# Values estimated by a neural network for real and hypothetical materials (not calculations)

compound & space group & method & intrinsic resistivity at 300 K [μΩ-cm] \\
\hline
YAgSn & I4/m & ML-r2SCAN & 47 \\
ordered Ti$_{0.5}$Hf$_{0.5}$N & P6$_{3}$/mmc & ML-r2SCAN & 37.7 \\
HoCuSn & P$\bar{6}$2m & ML-r2SCAN & 31.4 \\
Ca$_{6}$ZrIn$_{4}$Ag & Pmm2 & ML-PBEsol & 66 \\
Ti9V3GeBi3Sb2 & P63/mmc & ML-r2SCAN & 135 \\
Th$_{10}$Ta$_{2}$Co$_{3}$Cu$_{2}$Tc$_{3}$ & Fmmm & ML-r2SCAN & 76 \\
Na$_{2}$Pt$_{2}$As & C2/c & ML-r2SCAN & 34.0 \\
Ti$_{3}$Au$_{4}$C$_{2}$ & R$\bar{3}$m & ML-r2SCAN & 19.9 \\
SrCd$_{2}$Pb$_{21}$ & P$\bar{6}$m2 & ML-PBEsol & 80 \\
Mn2Zn5 & P4/mbm & ML-PBEsol & 38.3 \\
Sc$_{4}$Ni$_{2}$Hg$_{5}$ & I4/mmm & ML-r2SCAN & 38.5 \\
LaMnSi$_{2}$ & Cmcm & ML-PBEsol & 116 \\